Surrogate-model predictions

We ran ML-r²SCAN+rVV10 on Pt(111)/rock salt-structured LiCl(001) (remark: this method failed a lab check: a work of adhesion's change between two substrates) and found that its separation work is 0.6 J/m².
When FeSe$_2$(001) with a BaSiO$_3$(001) overlayer is calculated with ML-r²SCAN+rVV10, the ideal work of separation (W$_{sep}$) is 0.9 J/m².
When Bi$_2$Te$_3$(0001) with a Na(110) overlayer is calculated with ML-r²SCAN+rVV10 (remark: this method failed a lab check: work of separation), the ideal work of separation (W$_{sep}$) is 0.8 J/m².
We ran ML-r²SCAN+rVV10 on CuInO$_2$(11$\bar{2}$0) with a VTc(110) overlayer (remark: this method failed a lab check: work of separation) and found that its ideal work of separation (W$_{sep}$) is 2.4 J/m².
We ran ML-r²SCAN+rVV10 on Fd-3m LaRu2(110) on R-3m B6As(10-11) (remark: this method failed a lab check: work of separation) and found that its ideal work of separation (W$_{sep}$) is 3.9 J/m².
When Cd(0001)/Ta-terminated TaN(10$\bar{1}$2) (tungsten carbide type) is calculated with ML-r²SCAN+rVV10 (remark: this method has passed no lab check, and failed one on pairs that react), the separation work is 2.7 J/m².
When Cu$_3$Al(100) with a HoRh(110) overlayer is calculated with ML-r²SCAN+rVV10, the ideal work of separation (W$_{sep}$) is 2.9 J/m².
When Pnma MoO3(100) on R-3m RbLaO2(0001) is calculated with ML-r²SCAN+rVV10, the ideal work of separation (W$_{sep}$) is 0.6 J/m².